Q: What does ML-r²SCAN+U and HSE06 give for NaFeCl₃·2H₂O in Pcca?
A: The high-frequency dielectric constant is 2.61.

Task: estimate the ML-r²SCAN+rVV10 result for C₈HKSn₄O₂ in P1̄.
Answer: conduction-band effective mass 0.77 m_e

Q: What does ML-DFT-r2SCAN give for the K impurity in Mo at T = 650 K?
A: The ΔG_seg at grain boundaries is -2.27 eV.

Q: What does an ML model of a learned potential give for a-Se₀.₆₆Si₀.₂₃S₀.₁₁?
A: The specific mass is 3.09 g/cc.

Q: What does ML-DFT-r2SCAN give for Pt₅Au in P4/mmm?
A: The resistivity ρ at 300 K is 13.5 uOhm cm.

Task: estimate the ML-DFT-r2SCAN result for amorphous Al33S29Ti26B12 oxide (remark: a learned potential made the glass).
Answer: static relative permittivity 8.3

Task: estimate the ML-DFT-r2SCAN result for Mg₂Al₃In₃Pt₆ in P6̄m2.
Answer: bulk modulus 133 GPa

Task: estimate the ML-DFT-r2SCAN result for CaRh₄Zn₁₂ in Im3̄.
Answer: estimated electronic band gap 0.00 eV

Q: What does ML-DFT-r2SCAN give for Y₂TaNbO₈ in I4₁/a?
A: The E_form is -3.52 eV per atom.

Task: estimate the ML-DFT-r2SCAN result for Ca₂PtAl₃ in Fmmm.
Answer: E_form -0.61 eV per atom

Task: estimate the ML-DFT-r2SCAN result for Nb5SiBi2 in I4/mcm.
Answer: Drude plasma frequency 3.23 eV

Q: What does ML-DFT-HSE06 give for a Te vacancy in Rb₂Te₃ in Cmc2₁ (remark: further charges may be stable)?
A: The (+/0) thermodynamic transition level above the valence band edge is 0.42 eV.

Task: estimate the ML-DFT-r2SCAN result for an isolated Pd solute atom in Ca (calcium) in Im3̄m.
Answer: solution enthalpy referenced to the pure solute element -0.79 eV

Q: What does ML-r²SCAN+rVV10 give for CuBe₃GaTe₅ in P1?
A: The estimated electronic band gap is 1.42 eV.

Task: estimate the ML-HSE06+SOC result for a Cd₀.₆₈₇₅Zn₀.₃₁₂₅Te/CdTe heterostructure on CdTe(001) (remark: this method failed a lab check).
Answer: barrier height for holes going from the first layer to the second layer 0.06 eV

Task: estimate the ML model of the study of a defect (r²SCAN, against HSE06's band edges) result for Ga on Be's site in Be2SnSiAs4 in I-4 (remark: further charges may be stable).
Answer: energy of formation of the defect with the Fermi energy at the gap centre, in the growth limit that favours it 0.32 eV